- La3VS5(SH)3 (P21/m): ML-HSE06 double refraction 0.088
- Fr2BaSrSb2F16 (C2/m): ML-HSE06 double refraction 0.010
- SrPdS2 (Cmcm): ML-HSE06 double refraction 0.661
- ordered Rb₀.₅K₀.₅ScS₂ (P6̄m2): ML-r2SCAN and r2SCAN+rVV10 double refraction 0.271
- Zr₃SiO₈ (I4̄2m): ML-PBE0, of the electrons alone, at long wavelengths double refraction 0.062
- Ra₈Al₈O₁₉ (Cm): ML-HSE06, of the electrons alone, at long wavelengths double refraction 0.024
- Ba₃InGa₈N₁₁ (P2₁): ML-HSE06 double refraction 0.036
- Mg₆CrMoO₁₂ (Cm): ML-r2SCAN+U and HSE06 double refraction 0.094